Output of a DFT surrogate (not calculations):

ML-DFT (r2SCAN) run on tetragonal In5NiPt4 (P4/mmm) finished: longitudinal sound speed = 3.80 km/s
ML-DFT (r2SCAN) run on MgMn2C2 (C2/c) finished: longitudinal sound speed = 7.03 km/s
ML-r²SCAN+rVV10 run on monoclinic In3Pu2Te6Y (C2/m) finished: longitudinal sound speed = 2.87 km/s
ML-r²SCAN+rVV10 run on monoclinic I2Pb3Se4 (C2/c) finished: longitudinal sound speed = 2.57 km/s
ML-DFT (r2SCAN) run on monoclinic As3BiLa6Sb2 (C2/m) finished: longitudinal sound speed = 4.14 km/s
ML-r²SCAN+rVV10 run on Bi3ScS6 (P21/m) finished: longitudinal sound speed = 3.39 km/s
ML-DFT (r2SCAN) run on monoclinic AuCrNiPt8 (C2/m) finished: longitudinal sound speed = 4.18 km/s
ML-DFT (r2SCAN) run on trigonal PdRhSr2 (P-3m1) finished: longitudinal sound speed = 3.56 km/s
ML-DFT (r2SCAN) run on Mg3In4Sn5Pd7 (P-62m) finished: longitudinal sound speed = 3.93 km/s
ML-r²SCAN+rVV10 run on monoclinic RbSbSe2 (P21/c) finished: longitudinal sound speed = 2.59 km/s
ML-DFT (r2SCAN) run on hexagonal GeP2Sr5 (P63/mmc) finished: longitudinal sound speed = 4.02 km/s
ML-DFT (r2SCAN) run on tetragonal Ir2Sn2Th (P4/nmm) finished: longitudinal sound speed = 3.95 km/s